- O<sub>7</sub>P<sub>4</sub> (space group P2<sub>1</sub>/c): ML-DFT-HSE06 ion-clamped dielectric constant 2.76
- YPO4 (space group I41/amd): ML-DFT-HSE06 ε(0) 8.5
- LiSiTe2 (space group P-1), neutral Si vacancy, Si-rich: ML-r2SCAN+rVV10 defect formation enthalpy ΔH<sub>f</sub> 1.26 eV
- Ni<sub>3</sub>Ti deposited on amorphous zirconia: ML-DFT-r2SCAN (remark: a learned potential made the glass) unrelaxed W<sub>sep</sub> 2.80 J/m²
- monoclinic HgCdO<sub>2</sub>(100)/ilmenite-type calcium stannate (0001) junction: ML-r2SCAN+rVV10 (remark: this method failed a lab check) work of interfacial separation 0.62 J/m²
- ordered Rb<sub>0.4</sub>Li<sub>0.6</sub>Br (space group C2/m): ML-r2SCAN+rVV10 conduction-band effective mass 0.39 m_0
- P in the Ru matrix (T = 700 K): ML-DFT-r2SCAN grain boundary segregation free energy -1.40 eV
- aluminum phosphide (001) with a sodium overlayer: ML-DFT-r2SCAN interfacial energy γ 0.04 J/m²
- Mn (space group Im-3m), Se at infinite dilution: ML-DFT-r2SCAN heat of solution with respect to the pure elemental solute 0.11 eV
- CrMg<sub>2</sub>O<sub>4</sub>(001) slab (space group C2/c): ML-r2SCAN+U surface formation energy 1.20 J/m²
- BiS<sub>3</sub>Sc (space group R3m), substitutional Sn on the Bi site (SnBi): ML-DD-RSH-CAM (remark: further charges may be stable) ε(0/-) − E<sub>v</sub> 0.80 eV
- junction between gallium antimonide and In<sub>0.25</sub>Ga<sub>0.75</sub>Sb on a (001) InAs substrate: ML-HSE06 with spin–orbit coupling (remark: this method failed a lab check) valence-band offset (GaSb minus In<sub>0.25</sub>Ga<sub>0.75</sub>Sb) -0.10 eV